Calculated results with some random noise added

Q: What does approximate HSE06 give for a complex of Zr substituting for Al and B on the Al sublattice at nearest-neighbour separation in wurtzite AlN (P63mc)?
A: The charge-conserving binding energy for B_Al(0) + Zr_Al(0) → B_Al–Zr_Al(0) is 0.16 eV.

Task: estimate the approximate HSE06 result for Bi on Ge's site next to Si on Ge's site in germanium.
Answer: binding energy in the neutral charge state 0.12 eV

Task: estimate the approximate HSE06 result for F on O's site next to Ti on Al's site in α-Al2O3 (R-3c).
Answer: defect-pair binding energy for F_O(+1) + Ti_Al(-1) → F_O–Ti_Al(0) 1.05 eV

Q: What does approximate HSE06 give for the As_Ge-N_O pair in rutile GeO2?
A: The binding energy (positive if they attract) (Fermi level at mid-gap) is 0.63 eV.

Task: estimate the approximate HSE06 result for a nearest-neighbor pair of magnesium on the gallium site and beryllium substituting for gallium in wurtzite GaN (P63mc) (remark: the host may rearrange around Be_Ga–Mg_Ga(+1)).
Answer: thermodynamic +1/-1 level above the valence band 0.51 eV

Task: estimate the approximate HSE06 result for one C atom in an interstitial position immediately neighbouring the C_i defect in C (Fd-3m).
Answer: E_B (neutral) 7.33 eV

Q: What does approximate r2SCAN give for K migration by the interstitial mechanism in SnO (P4/nmm) (tetragonal, charge +1)?
A: The energy barrier for diffusion (excluding formation) (within the (0 0 1) plane) is 0.49 eV.

Q: What does approximate HSE06 give for the Ga_As-In_Ga pair in zinc-blende GaAs (F-43m)?
A: The transition level above valence band (+1/0) is 0.05 eV.

Q: What does approximate HSE06 give for Ba on Hf's site next to interstitial F in monoclinic HfO2 (P21/c) (remark: Ba_Hf–F_i can rearrange into a lower defect; the host may rearrange around Ba_Hf(0); F_i can rearrange into a lower defect)?
A: The pair binding energy (Ba_Hf(0) + F_i(-1) → Ba_Hf–F_i(-1)) is 1.75 eV.

Task: estimate the approximate r2SCAN result for Au interstitial [+1] in InP (F-43m) (zinc-blende).
Answer: activation energy for migration (in all three dimensions) 0.62 eV

Task: estimate the approximate r2SCAN result for He(i) in the 0 charge state in BAs (F-43m) (zinc-blende).
Answer: migration energy (in all three dimensions) 1.07 eV

Q: What does approximate HSE06 give for the 1NN complex of a vacancy left by a missing S atom with the Zn vacancy in zinc-blende ZnS (F-43m)?
A: The binding energy (attraction positive) for v_S(0) + v_Zn(-2) → v_S–v_Zn(-2) is 0.78 eV.

Task: estimate the approximate HSE06 result for Al on Si's site next to La on Zr's site in zircon (ZrSiO4).
Answer: binding energy with pair and constituents neutral 0.2 eV

Task: estimate the approximate HSE06 result for the P-on-Si substitution next to a single As atom replacing Si in low quartz (SiO2) (remark: the host may rearrange around As_Si–P_Si(0); the host may rearrange around As_Si–P_Si(-2)).
Answer: E(0/-2) − E_VBM 6.56 eV

Task: estimate the approximate HSE06 result for a nearest-neighbor pair of an extra, interstitial O atom and substitutional Ge on the La sublattice in hexagonal La2O3 (remark: the host may rearrange around O_i(+2)).
Answer: complex binding energy for total charge +3 -0.31 eV

Q: What does approximate HSE06 give for Si replacing a Ga atom next to a missing As atom in CuAu-type InGaAs2 (an ordered alloy)?
A: The +2/+1 thermodynamic level (from VBM) is -0.33 eV.